Estimated by a model fitted to DFT

crystal; method; remark; W_sep [J/m^2]
cubic TbAs(100)/tetragonal PrOBr(001) interface; ML-estimated r2SCAN+rVV10; this method failed a lab check: work of separation; 0.57
monoclinic Pd5B2(100)/tetragonal TiAl(101) interface; ML-estimated r2SCAN+rVV10; -; 3.98
Cu(111)/V2C(111); ML-estimated r2SCAN+rVV10; this method has passed no lab check, and failed one on pairs that react; 3.16
tetragonal Ta3B2(110)/orthorhombic PtSi(101) interface; ML-estimated r2SCAN+rVV10; -; 4.27
tetragonal Pt2Si(112)/cubic Na(110) interface; ML-estimated r2SCAN+rVV10; -; 1.96
SiC(110) (F-43m)/tetragonal CuGaTe2(110) interface; ML-estimated r2SCAN+rVV10; -; 1.49
hexagonal V2AlC(0001)/orthorhombic NiSi(111) interface; ML-estimated r2SCAN+rVV10; -; 4.96
hexagonal MoP(10-10)/tetragonal NbIr(101) interface; ML-estimated r2SCAN+rVV10; -; 3.69